# Values estimated by a neural network for known or invented materials (not simulated directly)

| Formula | Space group | Case | Theory | Energy to exchange two nearby atoms [eV] |
|---|---|---|---|---|
| HfTa7O20 | P1 | Hf and Ta on each other's sites, charge: 0 | ML-r²SCAN | -0.2 |
| LuGe₄Ir | F-43m, #216 | (Ir_Ge + Ge_Ir) defect complex, charge: 0 | ML-r²SCAN | 1.9 |
| RhPdNiSi | P4mm, #99 | (Si_Ni + Ni_Si) defect complex, charge: 0 | ML-r²SCAN | 1.3 |
| LaPd₂Si₂ | P4/mmm, #123 | (Si_Pd + Pd_Si) defect complex, charge: 0 | ML-r²SCAN | 1.1 |
| Co2NbGa | Fm-3m | Ga and Co on each other's sites, charge: 0 | ML-r²SCAN | 1.9 |
| LaY₃O₆ | C2, #5 | (La_Y + Y_La) defect complex, charge: 0 | ML-r²SCAN | -0.1 |
| MgIr₆P₄ | P-6m2, #187 | (Ir_Mg + Mg_Ir) defect complex, charge: 0 | ML-r²SCAN | 2.4 |
| Cs₃La₂Ni₆Se₁₀ | Pmm2, #25 | (Cs_Se + Se_Cs) defect complex, charge: 0 | ML-r2SCAN+rVV10 | 3.5 |